Estimates for ideal, clean interfaces

[estimated r²SCAN+rVV10] hexagonal LaZn5(11-21) on tetragonal Ba2ZnN2(101) (remark: this method failed a lab check: work of separation): interface separation energy = 1.26 J/m²
[estimated r²SCAN+rVV10] cubic NdPt2(110) on cubic ScPt(110): interface separation energy = 2.92 J/m²
[estimated r²SCAN+rVV10] Pm-3m BaNbO3(100) on Fdd2 Y3Ge5(011): interface separation energy = 1.95 J/m²
[estimated r²SCAN+rVV10] orthorhombic YSi(111) on hexagonal RhTe(10-10): interface separation energy = 1.63 J/m²
[estimated r²SCAN+rVV10] Fm-3m Ir(110) on Pm-3m YB6(110): interface separation energy = 4.33 J/m²
[estimated r²SCAN+rVV10] cubic Mo(100) on GaSe(0001) (P-6m2) (remark: this method failed a lab check: work of separation): interface separation energy = 1.6 J/m²
[estimated r²SCAN+rVV10] cubic BaSnO3(110) on cubic LiAlGe(110): interface separation energy = 2.11 J/m²
[estimated r²SCAN+rVV10] cubic CaS(100) on orthorhombic Ba5Sb4(100): interface separation energy = 0.49 J/m²